Properties predicted by machine learning for real and hypothetical materials (not calculations).

With ML-DFT-r2SCAN, we obtain for a (110) slab of Au1 O2 Sr1 in C2/m, No. 12 a surface energy per unit area of 0.79 J m⁻². Calculations on a (011̄8) slab of Mg1 S4 Sb2 in R3̄m, No. 166 with ML-r²SCAN+rVV10 yield a surface energy per unit area of 0.35 J m⁻². Calculations on a (213) slab of Cu3 O4 S4 Y4 in I4̄2m, No. 121 with ML-DFT-r2SCAN yield a surface energy per unit area of 0.84 J m⁻². Calculations on the (11-1) surface of NaHTeOF4 in P21 with ML-r²SCAN+rVV10 yield a surface energy per unit area of 0.28 J m⁻². Calculations on a (301) slab of Ag1 Bi1 O3 in Im3̄, No. 204 with ML-DFT-r2SCAN yield a surface energy per unit area of 0.60 J m⁻². With ML-DFT-r2SCAN, we obtain for a (110) slab of Nb1 O3 Sc1 in Pnma, No. 62 a surface energy per unit area of 1.45 J m⁻². Calculations on a (101̄) slab of Ba2 Cr1 O4 in P2₁/m, No. 11 with ML-r²SCAN+U yield a surface energy per unit area of 0.54 J m⁻². With ML-DFT-r2SCAN, we obtain for a (210) slab of O4 Sc1 Sr1 Y1 in Pnma, No. 62 a surface energy per unit area of 1.11 J m⁻². With ML-r²SCAN+rVV10, we obtain for the (0001) surface of La2O3 in P63mc a surface energy per unit area of 0.89 J m⁻². Calculations on a (0001) slab of As3 Ca5 in P6₃/mcm, No. 193 with ML-DFT-r2SCAN yield a surface energy per unit area of 0.66 J m⁻². With ML-DFT-r2SCAN, we obtain for a (110) slab of Ge2 Mg4 Sr1 in P4₂/mnm, No. 136 a surface energy per unit area of 0.78 J m⁻². With ML-r²SCAN+U+rVV10, we obtain for a (101̄1) slab of Bi1 Ca1 Cl6 Na1 in P312, No. 149 a surface energy per unit area of 0.28 J m⁻². Calculations on a (101) slab of Ag2 Al1 Te4 Tl1 in I4̄, No. 82 with ML-r²SCAN+rVV10 yield a surface energy per unit area of 0.38 J m⁻². Calculations on the (11-20) surface of LiCd3Be3(BO3)3F4 in R3m with ML-DFT-r2SCAN yield a surface energy per unit area of 0.90 J m⁻². Calculations on a (100) slab of Ba1 Be12 Cu1 in Fm3̄c, No. 226 with ML-DFT-r2SCAN yield a surface energy per unit area of 1.41 J m⁻². Calculations on the (10-13) surface of Sc2GeC in P63/mmc with ML-DFT-r2SCAN yield a surface energy per unit area of 1.45 J m⁻².